{"compound": "P-3m1 AgScSe2(10-12) on I4/mmm Ba3In2O6(001)", "method": "ML-r2SCAN+rVV10", "remark": "this method failed a lab check", "work of separation [J m⁻²]": 1.03}
{"compound": "WO2", "space_group": "Pna21", "system": "neutral W vacancy, W-rich", "method": "ML-r2SCAN+U", "formation enthalpy [eV]": 2.93}
{"compound": "amorphous Ge₉S₆₃Si₂₈", "method": "ML-r2SCAN+rVV10", "remark": "a learned potential made the glass", "E [GPa]": 14.4}
{"compound": "Ge4W2TeO15", "space_group": "C2/c", "system": "neutral O vacancy, O-rich", "method": "ML-r2SCANh", "formation enthalpy [eV]": 3.06}
{"compound": "Au₈Pd₅CoAl", "space_group": "C2/m", "method": "ML-r2SCAN meta-GGA", "shear modulus [GPa]": 37.8}
{"compound": "CuNaS₂", "space_group": "C2/m", "method": "ML-r2SCAN meta-GGA", "estimated VBM–CBM gap [eV]": 0.18}
{"compound": "interface of Si₁₋ₓGeₓ (x = 0.90625) with Si₁₋ₓGeₓ (x = 0.9375) on a (001) InP substrate", "method": "ML-HSE06 + SOC", "remark": "this method failed a lab check", "valence band step from Si₀.₀₆₂₅Ge₀.₉₃₇₅ to Si₀.₀₉₃₇₅Ge₀.₉₀₆₂₅ [eV]": -0.01}
{"compound": "wolframite-structured MgWO₄(010) with a Ru(0001) overlayer", "method": "ML-r2SCAN+rVV10 with HSE06 band edges", "n-type SBH [eV]": 0.70}
{"compound": "Nb(110)/Ca₃PN(110)", "method": "ML-r2SCAN+rVV10", "remark": "this method failed a lab check", "work of separation [J m⁻²]": 1.45}
{"compound": "hydrogen in tantalum at 800 K", "method": "ML-r2SCAN meta-GGA", "Gibbs energy of GB segregation [eV]": -0.59}
{"compound": "Ti₂Ac₃TlO₉", "space_group": "P3̄m1", "method": "ML-r2SCAN meta-GGA", "effective mass of a hole (m*h) [m0]": 0.96}
{"compound": "Fe₂In₂Lu₃O₁₀", "space_group": "P1̄", "method": "ML-r2SCAN meta-GGA", "effective mass of a hole (m*h) [m0]": 18.7}